ML-r²SCAN+rVV10 with HSE06 band edges predicts that monoclinic Cu2GeSe3(010) contacted by hexagonal TaB2(10-11) (remark: this method failed a lab check) has an electron barrier of -0.08 eV. ML-r²SCAN+rVV10 with HSE06 band edges predicts that P63/mmc Ti2AlN(0001) on Fm-3m Rb2Se(111) (remark: this method failed a lab check) has an electron barrier of 0.51 eV. ML-r²SCAN+rVV10 with HSE06 band edges predicts that α-ThSiO4(110) contacted by rhombohedral PtTe(0001) (remark: this method failed a lab check) has an electron barrier of 3.17 eV. ML-r²SCAN+rVV10 with HSE06 band edges gives fluorite ThO2(111) contacted by cubic YSb(100), coincidence cell 2 (remark: this method failed a lab check) an electron barrier of 2.07 eV. ML-r²SCAN+rVV10 with HSE06 band edges predicts that ScAlP2(010) (Pmc21) [wurtzite (10-10)] contacted by fcc Pd(100) (remark: this method failed a lab check) has an electron barrier of 1.05 eV. ML-r²SCAN+rVV10 with HSE06 band edges predicts that tetragonal AgLaOS(102) contacted by cubic Ca(110) (remark: this method failed a lab check) has an electron barrier of 0.05 eV. ML-r²SCAN+rVV10 with HSE06 band edges gives hexagonal AlN(0001)A contacted by tetragonal ZrSiS(001) (remark: this method failed a lab check) an electron barrier of 2.04 eV. ML-r²SCAN+rVV10 with HSE06 band edges predicts that monoclinic Y2GeO5(20-1) contacted by cubic ScPt(110) (remark: this method failed a lab check) has an electron barrier of 1.31 eV.